Machine-learning estimates, not calculations

surrogate HSE06 hybrid DFT gives a pair made of Se at the N position and vanadium at an interstitial site in GaN (remark: shallow levels aren't counted) a (0/1+) charge transition level above the VBM of 3.18 eV.
surrogate HSE06 predicts that the 1NN complex of a single W vacancy with interstitial K in 2H-WSe2 (remark: shallow levels aren't counted) has a ε(0/-1) referenced to the valence band edge of 0.46 eV.
ML-estimated HSE06 predicts that the Cl interstitial directly beside Te occupying one Ge site in Ge-I (remark: shallow levels aren't counted) has a ε(+2/+1) − E_V of 0.1 eV.
surrogate HSE06 gives the nearest-neighbour configuration of Hf on the Si sublattice and a single S atom replacing C in 4H-SiC (remark: shallow levels aren't counted) a ε(+1/0) − E_V of 2.76 eV.